Formula, Symmetry, System, Method, Remark, Acceptor level (0/-) above E_v [eV]
Rb4ThMo4O16, C2/c, Sm dopant on a Th site (Sm_Th), ML-HSE06, further charges may be stable; 4f levels left out, 1.14
SrMg3SiN4, I41/a, B dopant on a N site (B_N), ML-DD-RSH-CAM, further charges may be stable, 2.63
topaz-type Al2GeO4F2, -, Se dopant on an O site (Se_O), ML-HSE06, further charges may be stable, 6.03
Al3GaAs4, P-43m, interstitial As, ML-r2SCAN with HSE06 band edges, further charges may be stable, 1.18
ordered W0.875Mo0.125Se2, P-6m2, H interstitial defect (H_i), ML-r2SCAN+rVV10 with HSE06 band edges, further charges may be stable, 1.43
ordered ZnTe0.5S0.5, Cm, Pd dopant on a Zn site (Pd_Zn), ML-r2SCAN with HSE06 band edges, further charges may be stable, 0.88
TbSF, P4/nmm, vanadium dopant on a Tb site, ML-r2SCAN with HSE06 band edges, further charges may be stable; 4f levels left out, 1.55
Pb2(AsO3)Br, P321, N dopant on an O site (N_O), ML-DD-RSH-CAM, further charges may be stable, 1.87